Surrogate-model predictions

compound & method & remark & work of separation [J/m²] \\
\hline
tetragonal Sn(100) deposited on tetragonal InGaP$_2$(112) [zincblende (110)] & ML-estimated r2SCAN+rVV10 & this method failed a lab check: work of separation & 0.79 \\
Au(111) on TiO2-ended BaTiO3(001) (cubic perovskite structure) & ML-estimated r2SCAN+rVV10 & this method failed a lab check: a work of adhesion's change between two substrates & 0.85 \\
cubic Ag(111) deposited on TiSi$_2$(010) (Fddd) & ML-estimated r2SCAN+rVV10 & - & 2.23 \\
I-42d AgGaSe2(103) on P63/m Ba4Ta2O9(0001) & ML-estimated r2SCAN+rVV10 & - & 0.72 \\
cubic Pd(100) deposited on cubic CoGa(110) & ML-estimated r2SCAN+rVV10 & - & 3.93 \\
Sn(100)/YAlO$_3$(100) & ML-estimated r2SCAN+rVV10 & this method failed a lab check: a work of adhesion's change between two substrates & 0.74 \\
Fm-3m NbN(100) on Fm-3m LaP(100) & ML-estimated r2SCAN+rVV10 & this method failed a lab check: work of separation & 1.19 \\
Fd-3m Fe3O4(100) on I-42d ZnSnAs2(100) & ML-estimated r2SCAN+rVV10 & this method failed a lab check: work of separation & 1.09 \\
cubic Ir$_2$P(110) deposited on rhombohedral LaCuO$_3$(11$\bar{2}$0) & ML-estimated r2SCAN+rVV10 & - & 2.09 \\
cubic CoSi(100) deposited on tetragonal Nb$_3$Si$_2$(100) & ML-estimated r2SCAN+rVV10 & - & 3.7 \\
cubic LaSn$_3$(100) deposited on cubic LaPb$_3$(100) & ML-estimated r2SCAN+rVV10 & - & 1.79 \\
TiSi$_2$(001) (Cmcm) deposited on tetragonal Nb$_3$B$_2$(100) & ML-estimated r2SCAN+rVV10 & - & 3.9 \\